Machine-learning estimates, not calculations

* CdTe (F-43m), Cr migration by the interstitial mechanism, zinc-blende, charge +3: surrogate r2SCAN migration energy 0.98 eV
* zinc-blende GaP, nearest-neighbor pair of an extra, interstitial Cr atom and Ba replacing a Ga atom: surrogate HSE06 defect-pair binding energy for Ba_Ga(-1) + Cr_i(0) → Ba_Ga–Cr_i(-1) 0.33 eV
* 4H-SiC, single Cr interstitial next to the Sn_Si substitutional defect: ML-predicted HSE06 energy released by the reaction Sn_Si(0) + Cr_i(+1) → Sn_Si–Cr_i(+1) 0.05 eV
* SiO2 (P3221), Re migration by the interstitial mechanism, α-quartz, charge +1: ML-estimated r2SCAN kinetic barrier to long-range diffusion 1.43 eV
* ZnSe (F-43m), interstitial Mn diffusion, zinc-blende, charge +1: ML-r2SCAN hopping barrier for long-range diffusion 0.65 eV
* Ga2O3 (C2/m), P migration by the interstitial mechanism, β-phase, charge +1: surrogate HSE06 hopping barrier for long-range diffusion 0.85 eV
* Hf0.5Zr0.5O2 in hafnia's polar orthorhombic form, with Hf and Zr in alternate (001) planes, nearest-neighbor pair of a Be_i interstitial and aluminum in place of one hafnium atom: surrogate HSE06 (remark: shallow levels aren't counted) E(-1/-3) − E_VBM 5.52 eV
* zircon, ZrSiO4, La interstitial, q = +3: surrogate r2SCAN kinetic barrier to long-range diffusion 1.34 eV
* GeO2, Pd interstitial, q = +4, rutile: ML-predicted r2SCAN migration barrier 1.49 eV
* Al2O3, mobile interstitial C in charge state +2, corundum: ML-predicted r2SCAN migration enthalpy 3.14 eV
* polar orthorhombic HfO2, Fe_Hf substitutional defect adjacent to La occupying one Hf site: surrogate HSE06 (remark: shallow levels aren't counted) position of the +2/+1 level above the VBM 0.38 eV
* zinc-blende InP (F-43m), nearest-neighbor pair of a vacancy on the P site and Y substituting for In: estimated HSE06 Fermi-level-dependent binding energy at the valence band's top 0.04 eV
* β-Si3N4, 1NN complex of substitutional Sb on the Si site with one Ca atom in place of a host Si atom: ML-predicted HSE06 (remark: shallow levels aren't counted) transition level above valence band (0/-1) 1.4 eV
* wurtzite AlN, nearest-neighbour configuration of a single Mn atom replacing Al and the As_N substitutional defect: ML-estimated HSE06 binding energy at E_F = the valence band's top -0.39 eV
* diamond (C), 1NN complex of an interstitial H atom with the B-on-C substitution: surrogate HSE06 (remark: shallow levels aren't counted) 0/-1 charge-state transition energy above the VBM 3.82 eV
* La2O3 (P-3m1), interstitial tellurium diffusion, hexagonal, charge 0: ML-predicted r2SCAN activation energy for migration 0.71 eV